Learned estimates of DFT results for real and hypothetical materials

ML-GGA-PBEsol run on Mo2BiBe17EuH3 in Pmma finished: resistivity ρ at 300 K = 32.5 μΩ-cm
ML-PBEsol with spin–orbit coupling run on La2NiBiTeP2O2 in P213 finished: resistivity ρ at 300 K = 96 μΩ-cm
ML-r²SCAN run on Rh8Ag4Cu3 in Cmc21 finished: resistivity ρ at 300 K = 23.3 μΩ-cm
ML-r²SCAN run on Al5Zn in P63/mmc finished: resistivity ρ at 300 K = 4.06 μΩ-cm
ML-GGA-PBEsol run on Pd3Ge in Pm-3m finished: resistivity ρ at 300 K = 41.9 μΩ-cm
ML-PBEsol with spin–orbit coupling run on Hf3Cd3SnPd2 in P2/m finished: resistivity ρ at 300 K = 56 μΩ-cm
ML-GGA-PBEsol run on Co2BGa in Cmmm finished: resistivity ρ at 300 K = 15.2 μΩ-cm
ML-GGA-PBEsol run on BRu4N3 in P63/mmc finished: resistivity ρ at 300 K = 17.8 μΩ-cm
ML-GGA-PBEsol run on AlFe7 in I4/mmm finished: resistivity ρ at 300 K = 25.5 μΩ-cm
ML-r²SCAN run on NdRhLa2 in Cmcm finished: resistivity ρ at 300 K = 117 μΩ-cm
ML-GGA-PBEsol run on Fe4Mn2GeSi in R-3m finished: resistivity ρ at 300 K = 93 μΩ-cm
ML-r²SCAN run on Y2Al3Zn8Cu3Ru3 in P4/nmm finished: resistivity ρ at 300 K = 30.4 μΩ-cm
ML-r²SCAN run on Ni3Ba4H12 in Im-3m finished: resistivity ρ at 300 K = 20.9 μΩ-cm
ML-r²SCAN run on Ir2Ni3Al10Tb2 in P4/mbm finished: resistivity ρ at 300 K = 25.8 μΩ-cm
ML-GGA-PBEsol run on Ho2CrGe4 in P21/m finished: resistivity ρ at 300 K = 82 μΩ-cm
ML-GGA-PBEsol run on Fe3Pd in P4/mmm finished: resistivity ρ at 300 K = 4.62 μΩ-cm